At the ML-r2SCAN level, amorphous IGTO (In:Ga:Sn = 60:33:7) (remark: a learned potential made the glass) shows a total dielectric constant (electronic + ionic) of 15. According to ML-r2SCAN+rVV10 with HSE06 band edges, a Te vacancy defect in Ag$_2$GaAlTe$_4$ in I$\bar{4}$ (remark: further charges may be stable) has a (-1/0) charge transition level above the VBM of 0.9 eV. According to ML-HSE06, NaAg$_2$In$_3$Sb$_2$S$_2$Br$_2$ in P3m1 has an estimated band-gap energy of 0.6 eV. According to ML-r2SCAN+rVV10 with HSE06 band edges, the Tl(0001)/single-layer HfS$_2$ contact (remark: this method failed a lab check) has an electron barrier height of 0.2 eV. According to ML-r2SCAN, the (100) surface of UCoPd in Pnma has a workfunction of 3.7 eV. According to ML-HSE06+SOC, the Al$_{0.0625}$Ga$_{0.9375}$As$_{0.5}$Sb$_{0.5}$/In$_{0.6875}$Al$_{0.3125}$As$_{0.8125}$Sb$_{0.1875}$ heterojunction, strained to InP (001) (remark: this method failed a lab check) has a VBM of Al$_{0.0625}$Ga$_{0.9375}$As$_{0.5}$Sb$_{0.5}$ relative to In$_{0.6875}$Al$_{0.3125}$As$_{0.8125}$Sb$_{0.1875}$ of 0.2 eV. According to ML-r2SCAN with hybrid band edges, a film of amorphous Zr$_x$Ti$_{1-x}$O$_2$ (x = 0.7) on single-layer MoTe$_2$ (remark: a learned potential made the glass; this method failed a lab check) has a conduction band discontinuity (barrier for electrons) of 0.8 eV. At the ML-PBE0 level, Mg$_8$MnGd$_{15}$O$_{32}$ in C2/m shows an estimated band-gap energy of 3.8 eV. At the ML-HSE06 level, Gd$_2$W$_2$MoSe$_{12}$ in P2$_1$2$_1$2$_1$ shows an estimated band-gap energy of 1.3 eV. According to an ML model of a dielectric-dependent hybrid+SOC, the SrHf$_x$Sn$_{1-x}$O$_3$ (x = 0.5)/BaSnO$_3$ heterojunction, strained to SrSnO$_3$ (001) (remark: this method failed a lab check) has a CBM of BaSnO$_3$ relative to SrHf$_{0.5}$Sn$_{0.5}$O$_3$ of -3.4 eV. According to ML-r2SCAN+U, Fe3 O12 Sc4 U1 in R32 (remark: without LO-TO splitting) has an ω$_{max}$(Γ) of 680 cm-1. According to ML-r2SCAN with HSE06 band edges, Cl replacing O in calcium orthogermanate in I4/mmm (at the chemical potential limit most favorable to the defect) (remark: further charges may be stable) has a formation energy with the Fermi level at midgap of 2.0 eV.